Predictions of a model fitted to DFT for real and hypothetical materials:

matlockite-type CaHBr (001) on a tetragonal ZnF2 (110) substrate, lattice match 4; ML-r²SCAN+rVV10 (remark: this method failed a lab check); separation work: 0.24 J m⁻²
Pnma SrHfO3(001) on Fm-3m PbSe(110); ML-r²SCAN+rVV10 (remark: this method failed a lab check); separation work: 0.95 J m⁻²